TiCuRuIn in F-43m
functional: ML-DFT (r2SCAN)
remark: without LO-TO splitting
maximum zone-center phonon frequency (no LO-TO splitting): 229 cm^-1

AlIn<sub>2</sub>GaAs<sub>4</sub> in Fmmm
functional: ML-r2SCANh
remark: without LO-TO splitting
maximum zone-center phonon frequency (no LO-TO splitting): 350 cm^-1

GaNa<sub>2</sub>Cr<sub>2</sub>S<sub>6</sub> in C2/m
functional: ML-DFT (r2SCAN)
remark: without LO-TO splitting
maximum zone-center phonon frequency (no LO-TO splitting): 347 cm^-1

SrCuSeF in P4/nmm
functional: ML-DFT (r2SCAN)
remark: without LO-TO splitting
maximum zone-center phonon frequency (no LO-TO splitting): 296 cm^-1

BaHf<sub>6</sub>N<sub>8</sub> in Pmm2
functional: ML-r2SCAN+rVV10
remark: without LO-TO splitting
maximum zone-center phonon frequency (no LO-TO splitting): 724 cm^-1

Na6ZnCoF11 in Pnma
functional: ML-r2SCAN+U
remark: without LO-TO splitting
maximum zone-center phonon frequency (no LO-TO splitting): 525 cm^-1

SrNbO<sub>2</sub>N in Ama2
functional: ML-r2SCANh
remark: without LO-TO splitting
maximum zone-center phonon frequency (no LO-TO splitting): 942 cm^-1

Sc<sub>3</sub>Al<sub>5</sub>O<sub>12</sub> in Ia-3d
functional: ML-DFT (r2SCAN)
remark: without LO-TO splitting
maximum zone-center phonon frequency (no LO-TO splitting): 901 cm^-1

CsAs<sub>2</sub>PSe<sub>10</sub> in Pc
functional: ML-HSEsol
remark: without LO-TO splitting
maximum zone-center phonon frequency (no LO-TO splitting): 422 cm^-1

Fr<sub>3</sub>AlO<sub>3</sub> in C2/m
functional: ML-DFT (r2SCAN)
remark: without LO-TO splitting
maximum zone-center phonon frequency (no LO-TO splitting): 726 cm^-1

AlHfBO5 in C2/c
functional: ML-PBEsol+U
remark: without LO-TO splitting
maximum zone-center phonon frequency (no LO-TO splitting): 1014 cm^-1

C<sub>10</sub>H<sub>8</sub>CaCuO<sub>11</sub> in C2/c
functional: ML-r2SCAN+rVV10
remark: without LO-TO splitting
maximum zone-center phonon frequency (no LO-TO splitting): 3555 cm^-1